Estimated by a model fitted to DFT

Q: What does estimated r2SCAN+rVV10 give for P6322 Ni3N(0001) on R-3m Ba2NF(0001) (remark: this method failed a lab check: work of separation)?
A: The work of interfacial separation is 1.1 J/m².

Q: What does estimated r2SCAN+rVV10 give for K (110) on top of NbIr (110)?
A: The work of interfacial separation is 1 J/m².